Estimates, from a fitted model

For each compound: ML-estimated C11 [GPa]; ML-estimated characteristic Debye temperature [K]; ML-estimated coefficient of linear thermal expansion [10⁻⁶/K]
BaSb (#194): 54 180 16
Ru0.88Au0.12 (#194): 500 460 7.2
ScIn12: 65 150 24
Ce2SiIn8: 100 200 17
Ce2CoIr7: 300 220 7.3
ZrNbPd: 210 260 9
Gd2SiBr2: 80 200 18
CdFeO2: 210 370 11
GeB2: 310 730 6.3
YAl4P12 (Im-3): 140 490 7.5
Re0.9Cl0.1 (#194): 516 370 7.1
KTaS3: 48 220 22
TbAlPt2: 200 240 11
Mo1.84Pt2.16: 505 400 7.3
RbYF4: 90 310 18
Ge0.54Sn0.46 (#227): 90 270 5.7
BaYb3Zn6: 78 200 20
Ir0.4Rh0.6: 490 460 7.6
AgTbS2: 100 230 12
LiAgSO4: 70 310 18
Ni2.28Ti0.76Al0.88Ta0.08: 230 390 12
FeSi3: 290 660 10
CaEu: 22 150 25
V0.84Cr0.16: 250 410 9
V1.64Fe0.36: 270 450 9
GeZn2: 110 320 17
Si0.94Ge0.06O2: 90 570 12
K0.94Ag0.06LiSO4: 51 370 26
Er0.7Fe0.3Al2O4: 300 650 7.0
Ca0.58Y0.42F2.18: 160 450 16
Dy2Ti1.6Hf0.4O7 (#227): 340 500 9
V0.82Cr0.18: 250 400 8